Learned estimates of DFT results (not first-principles results):

When the lead metastannate/potassium tantalate heterojunction (substrate: GdScO3(001)) is calculated with an ML model of a dielectric-dependent hybrid+SOC (remark: this method failed a lab check), the CBO (KTaO3 − PbSnO3) is -0.02 eV.
We ran an ML model of a dielectric-dependent hybrid+SOC on Sr0.5Pb0.5SnO3/SrZrO3 on KTaO3(001) (remark: this method failed a lab check) and found that its CBO (SrZrO3 − Sr0.5Pb0.5SnO3) is 1.53 eV.
We ran an ML model of a dielectric-dependent hybrid+SOC on the silver niobate/LaGaxSc1−xO3 (x = 0.5) heterojunction (substrate: LaGaO3(001)) (remark: this method failed a lab check) and found that its CBO (LaGa0.5Sc0.5O3 − AgNbO3) is 3.54 eV.
We ran an ML model of a dielectric-dependent hybrid+SOC on PbZrO3/AgNbO3 on LaScO3(001) (remark: this method failed a lab check) and found that its CBO (AgNbO3 − PbZrO3) is -1.24 eV.
When the β-(AlxGa1−x)2O3 (x = 0.25)/β-Al0.25In0.25Ga1.5O3 heterojunction (substrate: β-In0.5Ga1.5O3(001)) is calculated with an ML model of a dielectric-dependent hybrid+SOC (remark: this method failed a lab check), the CBO (β-Al0.25In0.25Ga1.5O3 − β-Al0.5Ga1.5O3) is -0.28 eV.
We ran an ML model of a dielectric-dependent hybrid+SOC on the lead zirconate/BaTixGe1−xO3 (x = 0.75) heterojunction (substrate: SrTiO3(001)) (remark: this method failed a lab check) and found that its CBO (BaTi0.75Ge0.25O3 − PbZrO3) is -0.57 eV.
When the bismuth scandate/Ba0.5Sr0.5Zr0.25Hf0.75O3 heterojunction (substrate: LaInO3(001)) is calculated with an ML model of a dielectric-dependent hybrid+SOC (remark: this method failed a lab check), the CBO (Ba0.5Sr0.5Zr0.25Hf0.75O3 − BiScO3) is 1.40 eV.
When NaSbO3/Sr0.5Ca0.5Sn0.25Ti0.75O3 on SrTiO3(001) is calculated with an ML model of a dielectric-dependent hybrid+SOC (remark: this method failed a lab check), the CBO (Sr0.5Ca0.5Sn0.25Ti0.75O3 − NaSbO3) is 1.48 eV.
We ran an ML model of a dielectric-dependent hybrid+SOC on the β-Ga2O3/β-AlInxGa1−xO3 (x = 0.25) heterojunction (substrate: β-Al0.5Ga1.5O3(−201)) (remark: this method failed a lab check) and found that its CBO (β-AlIn0.25Ga0.75O3 − β-Ga2O3) is 0.62 eV.
When K0.5Na0.5TaO3/Ba0.5Sr0.5TiO3 on BiAl0.75Sc0.25O3(001) is calculated with an ML model of a dielectric-dependent hybrid+SOC (remark: this method failed a lab check), the CBO (Ba0.5Sr0.5TiO3 − K0.5Na0.5TaO3) is -0.20 eV.
When the β-AlInxGa1−xO3 (x = 0.5)/β-(AlxGa1−x)2O3 (x = 0.375) heterojunction (substrate: β-Ga2O3(010)) is calculated with an ML model of a dielectric-dependent hybrid+SOC (remark: this method failed a lab check), the CBO (β-Al0.75Ga1.25O3 − β-AlIn0.5Ga0.5O3) is 0.74 eV.
When the potassium niobate/strontium zirconate heterojunction (substrate: LSAT(001)) is calculated with an ML model of a dielectric-dependent hybrid+SOC (remark: this method failed a lab check), the CBO (SrZrO3 − KNbO3) is 2.63 eV.
We ran an ML model of a dielectric-dependent hybrid+SOC on the lanthanum scandate/Sr0.5Ca0.5Sn0.5Ti0.5O3 heterojunction (substrate: Ba0.5Sr0.5TiO3(001)) (remark: this method failed a lab check) and found that its CBO (Sr0.5Ca0.5Sn0.5Ti0.5O3 − LaScO3) is -1.44 eV.
When the potassium niobate/lead titanate heterojunction (substrate: La0.5Y0.5ScO3(001)) is calculated with an ML model of a dielectric-dependent hybrid+SOC (remark: this method failed a lab check), the CBO (PbTiO3 − KNbO3) is 0.45 eV.
We ran an ML model of a dielectric-dependent hybrid+SOC on the β-Al1.25Sc0.5Ga0.25O3/β-AlInxGa1−xO3 (x = 0.25) heterojunction (substrate: β-Ga2O3(010)) (remark: this method failed a lab check) and found that its CBO (β-AlIn0.25Ga0.75O3 − β-Al1.25Sc0.5Ga0.25O3) is -1.06 eV.
When the β-(AlxGa1−x)2O3 (x = 0.625)/β-(AlxIn1−x)2O3 (x = 0.75) heterojunction (substrate: β-Al1.5Ga0.5O3(−201)) is calculated with an ML model of a dielectric-dependent hybrid+SOC (remark: this method failed a lab check), the CBO (β-Al1.5In0.5O3 − β-Al1.25Ga0.75O3) is -0.24 eV.